Estimates for ideal, clean interfaces

## CdAs₂O₆(101̄1) with a NiSi₂(111) overlayer
ML-estimated r2SCAN+rVV10 results
remark: this method failed a lab check: work of separation
work of separation per unit area: 2.02 J/m^2

## RbNdSe₂(101̄1) with a FeNi₃(110) overlayer
ML-estimated r2SCAN+rVV10 results
remark: this method failed a lab check: work of separation
work of separation per unit area: 1.29 J/m^2

## CsICl₂(011̄2) with a SrWO₄(101) overlayer
ML-estimated r2SCAN+rVV10 results
work of separation per unit area: 0.3 J/m^2

## CoPt(001) with a LaRh(001) overlayer
ML-estimated r2SCAN+rVV10 results
work of separation per unit area: 3.5 J/m^2

## P4/mmm FePt(101) on I4/mcm Ir3Si(110)
ML-estimated r2SCAN+rVV10 results
work of separation per unit area: 4.29 J/m^2

## Mg(0001)/CaCO₃(101̄4)
ML-estimated r2SCAN+rVV10 results
remark: this method failed a lab check: a work of adhesion's change between two substrates
interface separation energy: 0.46 J/m^2

## MgAg(100) with a TaN(112̄0) [P6̄m2] overlayer
ML-estimated r2SCAN+rVV10 results
work of separation per unit area: 2.51 J/m^2

## Cu(110) with a tetragonal YSi₂(101) overlayer
ML-estimated r2SCAN+rVV10 results
work of separation per unit area: 2.8 J/m^2